Surrogate-model predictions

formula & functional & remark & result \\
\hline
Fm-3m NaBr(100) on Fm-3m AgBr(111) & estimated r²SCAN+rVV10 & - & ideal work of separation (W$_{sep}$) 0.3 J/m^2 \\
tetragonal MoO$_2$(100)/MnPt(001) stack & estimated r²SCAN+rVV10 & - & ideal work of separation (W$_{sep}$) 2.3 J/m^2 \\
trigonal GeO$_2$(10$\bar{1}$0)/AlGaN$_2$(100) [wurtzite (11-20)] stack & estimated r²SCAN+rVV10 & - & ideal work of separation (W$_{sep}$) 3.4 J/m^2 \\
YAlO$_3$(100)/GeS(001) stack & estimated r²SCAN+rVV10 & - & ideal work of separation (W$_{sep}$) 0.6 J/m^2 \\
P63/mmc RhTe(10-11) on P-6m2 MoP(10-11) & estimated r²SCAN+rVV10 & - & ideal work of separation (W$_{sep}$) 2.6 J/m^2 \\
NiMnSb(110)/BaTe(100) stack & estimated r²SCAN+rVV10 & this method failed a lab check: work of separation & ideal work of separation (W$_{sep}$) 0.7 J/m^2 \\
PdTe$_2$(0001)/Re(0001) stack & estimated r²SCAN+rVV10 & - & ideal work of separation (W$_{sep}$) 2.3 J/m^2 \\
KLaTe$_2$(10$\bar{1}$4)/LiI(100) stack & estimated r²SCAN+rVV10 & - & ideal work of separation (W$_{sep}$) 0.3 J/m^2 \\
TiSe(10$\bar{1}$0)/Sn(101) stack & estimated r²SCAN+rVV10 & - & ideal work of separation (W$_{sep}$) 0.9 J/m^2 \\
P-4m2 InGaAs2(100) [zincblende (110)] on I-42m Cu2CdSiTe4(001) & estimated r²SCAN+rVV10 & - & ideal work of separation (W$_{sep}$) 0.5 J/m^2 \\
TiGe$_2$(010)/MgTi$_2$O$_5$(001) stack & estimated r²SCAN+rVV10 & this method failed a lab check: work of separation & ideal work of separation (W$_{sep}$) 0.8 J/m^2 \\
Ag(001)/rutile-type ZnF$_2$(100) & estimated r²SCAN+rVV10 & this method has passed no lab check, and failed one on pairs that react & separation work 0.5 J/m^2 \\
RuO$_2$(101)/TiRu(110) stack & estimated r²SCAN+rVV10 & - & ideal work of separation (W$_{sep}$) 4.6 J/m^2 \\
P6/mmm YGa2(0001) on Fm-3m Pt(100) & estimated r²SCAN+rVV10 & - & ideal work of separation (W$_{sep}$) 4.8 J/m^2 \\
BaNb$_7$O$_9$(001)/cubic C(111) stack & estimated r²SCAN+rVV10 & this method failed a lab check: work of separation & ideal work of separation (W$_{sep}$) 3 J/m^2 \\
Ta$_2$C(10$\bar{1}$0)/Si$_2$N$_2$O(110) stack & estimated r²SCAN+rVV10 & this method failed a lab check: work of separation & ideal work of separation (W$_{sep}$) 3.2 J/m^2 \\
P63/mmc Er(10-10) on I41/amd WB(001) & estimated r²SCAN+rVV10 & - & ideal work of separation (W$_{sep}$) 3.8 J/m^2 \\
Pd$_2$B(010)/Ni$_3$Sn$_4$(100) stack & estimated r²SCAN+rVV10 & - & ideal work of separation (W$_{sep}$) 2.8 J/m^2 \\
Cu$_3$Ge(001)/Ta$_2$Se(001) stack & estimated r²SCAN+rVV10 & - & ideal work of separation (W$_{sep}$) 0.8 J/m^2 \\
LiZn(100)/LaRh(001) stack & estimated r²SCAN+rVV10 & - & ideal work of separation (W$_{sep}$) 1.7 J/m^2 \\
Pnma Pt2Ge3(100) on P63/mmc MoTe2(0001) & estimated r²SCAN+rVV10 & this method failed a lab check: work of separation & ideal work of separation (W$_{sep}$) 1 J/m^2 \\
HfTe$_3$(001)/CuInSe$_2$(110) stack & estimated r²SCAN+rVV10 & this method failed a lab check: work of separation & ideal work of separation (W$_{sep}$) 0.4 J/m^2 \\
hexagonal BN(0001)/BaMg$_2$P$_2$(10$\bar{1}$1) stack & estimated r²SCAN+rVV10 & - & ideal work of separation (W$_{sep}$) 0.3 J/m^2 \\
Rh(001)/MnP-type PdSi(111) & estimated r²SCAN+rVV10 & this method has passed no lab check, and failed one on pairs that react & separation work 4.4 J/m^2 \\